formula & space group & system & functional & remark & result \\
\hline
hexagonal Li8Se6Si & No. 185 & calculated at 300 K & ML-r2SCAN meta-GGA & - & isotopically pure lattice thermal conductivity 2.53 W/(m K) \\
trigonal CNb2 & No. 164 & niobium vacancy (V_Nb) diffusion, path: the easiest & ML-r2SCAN on a learned potential's paths & - & migration barrier 2.55 eV \\
HgCdO2(100) (C2/m)/CuGaO2(11-20) (R-3m) heterointerface & - & - & ML-r2SCAN+rVV10 with HSE06 band edges & - & valence offset (film less substrate) -1.00 eV \\
ErGa3/CdZnTe2(001) Schottky contact & - & - & ML-r2SCAN with HSE06 band edges & this method failed a lab check; 4f levels left out & electron barrier 0.40 eV \\
tetragonal N7Re2Ti9 & No. 123 & - & ML-r2SCAN meta-GGA & - & formation energy -1.63 eV per atom \\
amorphous As84B16 oxide & - & - & ML-r2SCAN meta-GGA & a learned potential made the glass & static dielectric constant 7.9 \\
Hg3CdSe4 & Pmn21 & interstitial Ag & an ML model of the study of a defect (r2SCAN, against HSE06's band edges) & further charges may be stable & defect's formation energy in mid-gap, under the growth that favours it -0.02 eV \\
TlBiTe2(10-11) (R-3m) with a MgO(100) (Fm-3m) overlayer & - & - & ML-r2SCAN+rVV10 & this method failed a lab check & work of separation 0.31 J/m² \\
interface of GaAs0.3125P0.6875 with Si0.1875Ge0.8125, pseudomorphic on In0.5625Al0.4375As(001) & - & - & ML-HSE06 with spin–orbit coupling & this method failed a lab check & hole barrier from the first layer into the second -0.50 eV \\
tetragonal Ag4NiSi & No. 129 & (001) surface plane & ML-r2SCAN meta-GGA & - & adsorption energy of H by r2SCAN 0.23 eV \\
amorphous Sb16Se84 & - & - & ML-r2SCAN+D3 & a learned potential made the glass & formation energy 0.02 eV/atom \\
C3GaTi4 MAX phase & - & - & ML-r2SCAN meta-GGA & - & shear modulus 149 GPa \\
rhombohedral Cr7N9Y2 & No. 148 & - & ML-r2SCAN, quasi-harmonic to first order & - & mean linear thermal expansion at 300 K by r2SCAN 6.3 10⁻⁶/K \\
hexagonal TeY2 & No. 194 & - & ML-r2SCAN meta-GGA & - & predicted band gap 0.00 eV \\
monoclinic AgS4TiY & No. 5 & - & ML-r2SCAN meta-GGA & - & hole mass 0.64 m_e \\
amorphous (ZnO)0.708(ZrO2)0.267(P2O5)0.026 & - & - & ML-r2SCAN+rVV10 & a learned potential made the glass & density 5.34 g/cm³ \\
amorphous (Ga2O3)0.709(GeO2)0.291 & - & - & ML-r2SCAN+rVV10 & a learned potential made the glass & formation energy -1.95 eV/atom \\
crystalline Ru3Zr on amorphous HfO2 & - & - & ML-r2SCAN meta-GGA & a learned potential made the glass & unrelaxed work of separation 3.27 J/m² \\
Mg5Zn4O9 & P-3m1 & - & ML-HSE06 hybrid DFT & - & predicted band gap 4.34 eV \\
tetragonal HfPd5Te2 & No. 139 & - & ML-GGA-PBEsol & - & phonon-limited resistivity at 300 K 40.4 μΩ cm \\
orthorhombic PdPtSr & No. 62 & (011) surface plane & ML-r2SCAN meta-GGA & - & work function 2.57 eV \\
Au & Fm-3m & dilute Co solute & ML-r2SCAN meta-GGA & - & heat of solution from its element 0.64 eV \\
monoclinic LiZn7Zr4 & No. 10 & - & ML-r2SCAN meta-GGA & - & shear modulus 49 GPa \\
trigonal Be18CrFe3O24 & No. 162 & - & ML-r2SCAN+U & without LO-TO splitting & highest zone-center phonon 973 cm⁻¹ \\